Calculated results with some random noise added

According to approximate r2SCAN, N(Si) diffusing via V(Si), q = +1 in SiC (3C, unpaired electrons: 2) (remark: In r2SCAN a form with the empty site further from the guest, or the host further rearranged, lies up to 0.4 eV below the lowest compact form; In r2SCAN the search met a form with two or more host atoms on other elements' sites, 6.0 eV under the path's top; The r2SCAN search in 128 sites also met a path whose top is at only about 4.5 eV) has a kinetic barrier to long-range diffusion (in all three dimensions) of 6.18 eV. At the approximate HSE06 level, substitutional C on the O sublattice paired with Ge in place of one Al atom in α-Al2O3 [R-3c] (remark: C_O–Ge_Al(+5) may not be converged; C_O(+4) may not be converged) shows a pair binding energy (C_O(+4) + Ge_Al(+1) → C_O–Ge_Al(+5)) of -1.66 eV. At the approximate HSE06 level, one Li atom in place of a host Ga atom directly beside Sn substituting for Ga in monoclinic Ga2O3 shows a binding energy of the complex formed via Li_Ga(-2) + Sn_Ga(+1) → Li_Ga–Sn_Ga(-1) of 1.17 eV. At the approximate HSE06 level, a complex of Y substituting for Al and Zn replacing an Al atom in wurtzite AlN [P63mc] shows a distance of the 0/-1 level below the conduction band of 4.67 eV. According to approximate r2SCAN, the +4 state of interstitially diffusing Zr in HfO2 (polar orthorhombic) (remark: r2SCAN's barrier changed by +0.48 eV from the smaller supercell to the larger, so it may not be converged in the cell's size) has a diffusion barrier (along [0 0 1]) of 2.79 eV. At the approximate HSE06 level, Mn substituting for Ga adjacent to the Cd-on-Ga substitution in hexagonal GaN shows a 0/-1 level relative to the VBM of 2.18 eV. According to approximate HSE06, N on O's site next to Si on Zr's site in monoclinic ZrO2 (remark: N_O–Si_Zr(+4) has rearranged away from the named sites) has a fixed-charge binding energy for N_O(+4) + Si_Zr(0) → N_O–Si_Zr(+4) of 1.93 eV. At the approximate HSE06 level, F on O's site next to Sb on Ge's site in rutile GeO2 [P42/mnm] shows a binding energy of the +2 complex of -0.81 eV. According to approximate HSE06, a nearest-neighbor pair of a nitrogen interstitial and a carbon interstitial in diamond cubic Si has a binding energy (Fermi level at mid-gap) of 3.21 eV. At the approximate HSE06 level, a nearest-neighbor pair of Sn in place of one Si atom and substitutional Ga on the Si sublattice in α-quartz SiO2 (remark: the host may rearrange around Ga_Si–Sn_Si(+1)) shows a ε(+1/0) measured down from the conduction band edge of 7.68 eV. According to approximate HSE06, the Al_Zr-Ga_Hf pair in Hf0.5Zr0.5O2 in hafnia's polar orthorhombic form, with Hf and Zr in alternate (001) planes (remark: some electrons of Al_Zr–Ga_Hf(-4) may be the host's own; the host may rearrange around Al_Zr–Ga_Hf(-4)) has a -2/-4 thermodynamic level (from VBM) of 5.62 eV.